Estimated by a model fitted to DFT

| formula | space group | system | theory | result |
|---|---|---|---|---|
| A-type La2O3 | - | complex of In substituting for La and a F_i interstitial | ML-predicted HSE06 | binding energy (positive if they attract) (between neutral defects) 0.31 eV |
| zinc-blende GaAs | - | F on As's site next to S on As's site | ML-estimated HSE06 | fixed-charge binding energy (q = -1) 1.06 eV |
| Si2N2O | Cmc21 | Cl_O-Si_N complex | ML-HSE06 | reaction energy gain for Cl_O(-1) + Si_N(-1) → Cl_O–Si_N(-2) -0.04 eV |
| germanium | - | silver replacing a germanium atom next to a phosphorus atom occupying a germanium site | ML-estimated HSE06 | equilibrium binding energy at the conduction band's bottom 1.05 eV |
| wurtzite GaN | P63mc | F_N-N_i pair | ML-estimated HSE06 | binding energy evaluated at the conduction band's bottom 2.24 eV |
| 4H-SiC | P63mc | Bi on the Si site next to an O interstitial | estimated HSE06 | binding energy (positive if they attract) (between neutral defects) 0.18 eV |
| diamond | - | P at a site normally held by C and a single O interstitial on neighbouring sites | ML-HSE06 | binding energy evaluated at the conduction band's bottom 2.75 eV |
| monoclinic HfO2 | - | nearest-neighbour pair of Ti on the Hf sublattice and interstitial Be | surrogate HSE06 | pair binding energy (Ti_Hf(-1) + Be_i(0) → Ti_Hf–Be_i(-1)) 0.44 eV |
| Hf0.5Zr0.5O2 in hafnia's polar orthorhombic form, with Hf and Zr in alternate (001) planes | - | I_O-Si_Hf pair | surrogate HSE06 | binding energy for I_O(+4) + Si_Hf(+1) → I_O–Si_Hf(+5) 2.09 eV |
| wurtzite AlN | - | Sb at an Al site beside B at an Al site | surrogate HSE06 | binding energy of the neutral pair 0.71 eV |
| cubic In2O3 | - | complex of interstitial Cl and P substituting for In at nearest-neighbour separation | ML-estimated HSE06 | neutral complex dissociation energy 1.15 eV |
| h-BN | P63/mmc | nearest-neighbor pair of interstitial C and Cl in place of one N atom | ML-HSE06 | energy gain upon Cl_N(+2) + C_i(0) → Cl_N–C_i(+2) 0.93 eV |
| quartz (SiO2) | P3221 | Y occupying one Si site and Sn on the Si sublattice on neighbouring sites | surrogate HSE06 | binding energy (positive if they attract) (Sn_Si(0) + Y_Si(-1) → Sn_Si–Y_Si(-1)) -0.08 eV |
| zinc-blende ZnSe | - | nearest-neighbour pair of the Mn_Zn substitutional defect and substitutional O on the Se site | surrogate HSE06 | binding energy, neutral complex from neutral partners 0.26 eV |
| hafnon (HfSiO4) | - | P at an O site paired with a Zr_Si substitution | estimated HSE06 | complex binding energy with E_F at mid-gap 0.16 eV |
| rock-salt MgO | - | S_O-N_i pair | ML-estimated HSE06 | binding energy (attraction positive) for S_O(0) + N_i(-1) → S_O–N_i(-1) 0.01 eV |